Q: What does ML-r2SCAN+rVV10 give for Tl₃Re₂CaI₁₀ (thallium rhenium calcium iodide) (space group I4/mmm)?
A: The hole mass is 2.59 m_e.

Q: What does ML-r²SCAN give for Co₃GaLa₆PaTb₂₂ (space group P1) (remark: without LO-TO splitting)?
A: The top optical phonon is 173 cm-1.

Q: What does ML-r²SCAN give for CuGaBO4 (space group Imma)?
A: The energy of formation is -1.80 eV/atom.

Task: estimate the ML-r2SCAN with hybrid band edges result for Mo₀.₈B₀.₂O₁.₅ in contact with Ge (remark: a learned potential made the glass; this method failed a lab check).
Answer: electron barrier 1.44 eV

Q: What does ML-r2SCAN+rVV10 give for La₂BiCuTe₅ (lanthanum bismuth copper telluride) (space group Cmc2₁)?
A: The hole mass is 0.56 m_e.

Task: estimate the ML-r²SCAN result for Au₅BiSi₂Sr (space group Imm2).
Answer: shear modulus 21.9 GPa

Q: What does ML-r²SCAN give for amorphous Si85Al9Ta6 oxide (remark: a learned potential made the glass)?
A: The formation energy is -2.93 eV/atom.

Q: What does ML-r2SCAN+rVV10 with HSE06 band edges give for the rhombohedral Ba₂NF(10-14)/tetragonal InGaAs₂(100) [zincblende (110)] heterojunction?
A: The valence offset (film less substrate) is -0.42 eV.

Task: estimate the ML-r2SCAN+U result for K and W on each other's sites in K3NaW2O8 (space group C2/c) (charge: 0).
Answer: energy to exchange two nearby atoms 4.89 eV

Task: estimate the ML-HSE06 with spin–orbit coupling result for the junction between Ge and In₀.₁₈₇₅Al₀.₈₁₂₅As on a (001) GaSb substrate (remark: this method failed a lab check).
Answer: electron barrier from the first layer into the second 0.71 eV

Task: estimate the ML-r²SCAN result for BeCu₂GeTe₄ (space group I-42m).
Answer: estimated band gap 0.00 eV

Task: estimate the ML-r²SCAN result for the interface between Ca and GaP(100).
Answer: interface energy -2.73 J/m²

Task: estimate the ML-r²SCAN result for amorphous Sr56Se33Sn11 oxynitride with 32% N (remark: a learned potential made the glass).
Answer: estimated gap with tail states 2.42 eV

Q: What does ML-r²SCAN give for a (012) slab of CuSc₃O₆ (copper scandium oxide) (space group Pmm2)?
A: The ionization energy is 6.42 eV.

Task: estimate the ML-r2SCAN+rVV10 result for a (110) slab of Pb₂Ga₂O₇ (lead gallium oxide) (space group Fd-3m).
Answer: ionization energy 6.81 eV

Q: What does ML-r2SCAN+rVV10 with HSE06 band edges give for N on Te's site in CdZnInSbTe2 (space group Ibca) (in the growth that favours it most) (remark: further charges may be stable)?
A: The formation energy with Fermi level in mid gap is 2.45 eV.

Task: estimate the ML-r2SCAN+U result for Cr4Ti2O9 (space group Cc).
Answer: shear modulus 96 GPa

Task: estimate the ML-r2SCAN+rVV10 result for Ga₂K₄Li₂Sb₆Sr₃ (space group Ibam) (at 300 K).
Answer: isotopically pure lattice thermal conductivity 1.17 W/(m K)

Task: estimate the ML-r²SCAN result for Mg15Rb4Ga (space group P4/mmm).
Answer: energy of formation 0.06 eV/atom

Task: estimate the ML-r2SCAN on a learned potential's paths result for sulfur diffusion via vacancies in ErKO₈S₂ (space group P2₁/c) (ion charge: 3, path: the easiest).
Answer: migration barrier 1.89 eV

Q: What does ML-r²SCAN give for HfO₂ covered by crystalline Si₃Zr, interfacial oxygen 4.5 nm⁻² (remark: a learned potential made the glass)?
A: The unrelaxed work of separation is 3.02 J/m².

Task: estimate the ML-HSE06 result for CsH₃Na₂O₃(102) (space group P2₁/m) (from the bulk band edges).
Answer: ionization energy 4.97 eV

Task: estimate the ML-r2SCAN+rVV10 with HSE06 band edges result for the Cu(100)/1L WSSe (Se side down) contact (remark: this method failed a lab check).
Answer: electron barrier 0.86 eV

Q: What does ML-r2SCAN+rVV10 give for the pseudobrookite-structured Ta₃N₅(110)/Cu(111) interface (remark: this method failed a lab check)?
A: The work of separation is 1.50 J/m².